These calculated values have been blurred a little, so none is exact

We ran approximate HSE06 on S on interstitial sites in the -2 charge state in bixbyite Y2O3 (remark: In r2SCAN a form with the displaced host atom further from the guest, or the host further rearranged, lies up to 1.1 eV below the lowest compact form) and found that its activation energy for migration (in all three dimensions) is 1.43 eV.